Estimates from a network trained on simulations for materials that may not exist (not calculations).

ML-r2SCAN+rVV10 gives Rb$_{2}$S(110) (Fm$\bar{3}$m)/MoO$_{2}$(10$\bar{1}$) (P2$_{1}$/c), lattice match 4 (remark: this method failed a lab check) a work of separation (WoS) of 0.80 J m⁻².
ML-r2SCAN+rVV10 predicts that CaF$_{2}$(110) (Fm$\bar{3}$m)/Sb(0001) (R$\bar{3}$m) (remark: this method failed a lab check) has a work of separation (WoS) of 0.29 J m⁻².
ML-r2SCAN+rVV10 gives BiVO$_{4}$(010) (C2/c)/SrCu$_{2}$O$_{2}$(100) (I4$_{1}$/amd) (remark: this method failed a lab check) a work of separation (WoS) of 1.06 J m⁻².
ML-r2SCAN+rVV10 gives YB$_{12}$(110) (Fm$\bar{3}$m)/CdSe(110) (F$\bar{4}$3m) (remark: this method failed a lab check) a work of separation (WoS) of 1.29 J m⁻².